Output of a DFT surrogate:

When TiGeO4 [No. 141] is calculated with ML-DFT-r2SCAN, the electronic part of the relative permittivity at the r²SCAN level is 5.3.

When Y on O's site in Bi4O4Se3 [Cm] is calculated with ML-DFT-HSE06 (remark: further charges may be stable), the charge-state transition level (0/−) referenced to the VBM is 0.7 eV.

When dilute manganese at a substitutional site in phosphorus [No. 64] is calculated with ML-r2SCAN+rVV10, the solution energy relative to the elemental solute is 0.9 eV.

When SrThNb2B4O14 [No. 15] is calculated with ML-r2SCAN, averaged at 300 K, over all directions, the direction-averaged hole mass is 5 m₀.